A fitted model's guesses for possibly hypothetical materials.

| Compound | Functional | Remark | Predicted Tauc gap [eV] |
|---|---|---|---|
| amorphous Bi50Ti36Hf14 oxide | ML-r2SCAN with HSE06's shift | a learned potential made the glass; this method failed a lab check | 3.64 |
| a-Ga46Se26S28 (at.%) | ML-r2SCAN with HSE06's shift | a learned potential made the glass; this method failed a lab check | 2.00 |
| a-GeO2–SiO2–B2O3 (74.9 mol% GeO2, 22.6 mol% SiO2, 2.6 mol% B2O3) | ML-r2SCAN with HSE06's shift | a learned potential made the glass; this method failed a lab check | 5.28 |
| a-Al2O3–HfO2–ZrO2 (27.4 mol% Al2O3, 47.1 mol% HfO2, 25.5 mol% ZrO2) | ML-r2SCAN with HSE06's shift | a learned potential made the glass; this method failed a lab check | 5.48 |
| a-Ge41Sb25Te34 (at.%) | ML-r2SCAN with HSE06's shift | a learned potential made the glass; this method failed a lab check | 0.30 |
| a-Al2O3–ZrO2–TiO2 (61.3 mol% Al2O3, 32.3 mol% ZrO2, 6.5 mol% TiO2) | ML-r2SCAN with HSE06's shift | a learned potential made the glass; this method failed a lab check | 4.64 |
| a-Y0.58Bi0.42O0.86N0.42 | ML-r2SCAN with HSE06's shift | a learned potential made the glass; this method failed a lab check | 2.68 |
| amorphous Nb55La45 oxide | ML-r2SCAN with HSE06's shift | a learned potential made the glass; this method failed a lab check | 4.58 |
| a-Ga0.31B0.28Zr0.27Al0.14O1.42N0.14 | ML-r2SCAN with HSE06's shift | a learned potential made the glass; this method failed a lab check | 4.67 |
| amorphous Si72P17Y11 oxide | ML-r2SCAN with HSE06's shift | a learned potential made the glass; this method failed a lab check | 6.98 |
| a-Al2O3–SiO2–Ta2O5 (58.3 mol% Al2O3, 33.3 mol% SiO2, 8.3 mol% Ta2O5) | ML-r2SCAN with HSE06's shift | a learned potential made the glass; this method failed a lab check | 5.39 |
| a-SiO2–La2O3–TiO2–Al2O3 (65.5 mol% SiO2, 13.5 mol% La2O3, 17.5 mol% TiO2, 3.5 mol% Al2O3) | ML-r2SCAN with HSE06's shift | a learned potential made the glass; this method failed a lab check | 4.67 |
| amorphous Si39Al33Hf28 oxynitride with 28% N | ML-r2SCAN with HSE06's shift | a learned potential made the glass; this method failed a lab check | 4.50 |
| a-La2O3-Y2O3 (molar ratio 59:41) | ML-r2SCAN with HSE06's shift | a learned potential made the glass; this method failed a lab check | 5.01 |
| a-Si24Te42Se34 (at.%) | ML-r2SCAN with HSE06's shift | a learned potential made the glass; this method failed a lab check | 1.21 |
| amorphous Al26Sb14Se60 | ML-r2SCAN with HSE06's shift | a learned potential made the glass; this method failed a lab check | 1.96 |
| a-SiO2–Y2O3–P2O5 (94.2 mol% SiO2, 3.7 mol% Y2O3, 2.1 mol% P2O5) | ML-r2SCAN with HSE06's shift | a learned potential made the glass; this method failed a lab check | 7.01 |
| amorphous Zn33W30Ge23Se14 oxide | ML-r2SCAN with HSE06's shift | a learned potential made the glass; this method failed a lab check | 4.32 |
| a-Si6As62Te13Se19 (at.%) | ML-r2SCAN with HSE06's shift | a learned potential made the glass; this method failed a lab check | 0.96 |
| a-ZrO2–TiO2–Ta2O5 (61.3 mol% ZrO2, 31.2 mol% TiO2, 7.5 mol% Ta2O5) | ML-r2SCAN with HSE06's shift | a learned potential made the glass; this method failed a lab check | 4.37 |
| a-Al2O3–SiO2–CaO (60 mol% Al2O3, 27.2 mol% SiO2, 12.8 mol% CaO) | ML-r2SCAN with HSE06's shift | a learned potential made the glass; this method failed a lab check | 5.84 |
| a-SiO2–B2O3–Ga2O3 (74.2 mol% SiO2, 21.4 mol% B2O3, 4.4 mol% Ga2O3) | ML-r2SCAN with HSE06's shift | a learned potential made the glass; this method failed a lab check | 6.97 |
| a-Al30Te15Se55 (at.%) | ML-r2SCAN with HSE06's shift | a learned potential made the glass; this method failed a lab check | 1.49 |
| a-Hf15Si38As29Te18 (at.%) | ML-r2SCAN with HSE06's shift | a learned potential made the glass; this method failed a lab check | 1.23 |